Output of a DFT surrogate for known or invented materials:

ML-r²SCAN run on MgGa4P4Se [R3m], at 300 K finished: isotope-pure lattice thermal conductivity (LTC) = 32.0 W/m·K